# Predictions of a model fitted to DFT for real and hypothetical materials

We ran ML-r2SCAN+U on Cr2InCoBiO7 [P422, No. 89] and found that its predicted E_gap is 2.21 eV.
When DyCu2Si2 [I4/mmm] is calculated with ML-DFT-r2SCAN (remark: 4f levels left out), the predicted E_gap is 0.00 eV.
We ran ML-DFT-r2SCAN on LiLu4AgO6 [Imma, No. 74] and found that its predicted E_gap is 1.47 eV.
We ran ML-DFT-r2SCAN on Cs2NbIr3 [Cmmm, No. 65] and found that its predicted E_gap is 0.00 eV.